Note: every value here is a machine-learned estimate of the named method's result; none was calculated or measured. Some random noise has been added.

Our ML-predicted r2SCAN meta-GGA estimate of the interface segregation energy for substitutional C at the junction of Pd₂Ge and silicon (111) (remark: an idealized interface) is -0.7 eV.
Note on a film of palladium (001) on baddeleyite-type hafnium oxide (111) with 6.2 atoms/nm² of F at the interface (remark: this method failed a lab check: a work of adhesion's change between two substrates): work of separation after relaxation with ML-predicted r2SCAN+rVV10 is 1.8 J m-2.
If ML-predicted r2SCAN meta-GGA is used for Mg on a host lattice site at the silicon (110) face beneath a layer of ZrVSi (relaxed from COD 9008332) (remark: an idealized interface), the resulting dopant segregation energy is -3.01 eV.
The ML-predicted r2SCAN meta-GGA number for the bulk-to-interface transfer energy (dopant energy at the best interface site minus that in the semiconductor) of an extra Mn atom between lattice sites at the interface of tungsten on silicon (110) (remark: an idealized interface) is about -1.9 eV.
The ML-predicted HSE06 hybrid DFT functional places the binding energy E$_{b}$ (isolated defects minus complex) for neutral defects for Ni on Zn's site next to interstitial Ti in wurtzite ZnO (P63mc) at 3.7 eV.
Based on ML-predicted HSE06 hybrid DFT, the binding energy of the complex for neutral pair from neutral constituents (> 0 is attractive) for a nearest-neighbor Agᵢ–Ruᵢ pair in tungstenite (tungsten disulfide) (P6₃/mmc, #194) is estimated at about 0.9 eV.
Entry for one Ni atom in an interstitial position at the plane of contact between Zr₅Te₄ and silicon (110) (remark: an idealized interface): ML-predicted r2SCAN meta-GGA best-site segregation energy = -2.3 eV.
Density functional theory with ML-predicted r2SCAN meta-GGA puts the interface segregation energy (referenced to the dopant inside the semiconductor, negative if the best interface site attracts it) for the Sc_i defect at the platinum/silicon (110) interface (remark: an idealized interface) at -3.9 eV.
The short answer is that the ML-predicted r2SCAN meta-GGA segregation energy (dopant energy at the best interface site minus that inside the semiconductor) for the Pd_i defect located at the silicon (100)/CaBi₂ boundary (remark: an idealized interface) is about -1.24 eV.
Result for silver (111) on corundum-type alumina (0001) with H at a dose of 7.3e14 cm^-2 between them (remark: not checked against measurements), ML-predicted r2SCAN meta-GGA level, relaxed separation work (lower of the values for leaving the impurity on the film or on the substrate): about 0.4 J m-2.
Here the pair binding energy (neutral pair from neutral constituents, > 0 is attractive) for the Ga–N complex (Ga_Cd–N_Te) in zinc-blende cadmium(II) telluride (#216) is given by ML-predicted HSE06 hybrid DFT as about 1.88 eV.
Within ML-predicted r2SCAN meta-GGA, the relaxed separation energy per unit area for thallium (0001) bonded to PtCoO₂ (112̄0) with 1.3e15 S atoms per square centimetre in between (remark: not checked against measurements) comes to 0.8 J m-2.
Here the binding energy (positive = bound) for neutral pair from neutral constituents for a nearest-neighbor V_Y–Ag_Y pair in cubic Y2O3 is given by ML-predicted HSE06 hybrid DFT as about -0.1 eV.
